Compound; Space group; Theory; Reflectance at 650 nm [%]
HfMg4Zr2GaCo3; R3; ML-r2SCAN meta-GGA; 54.0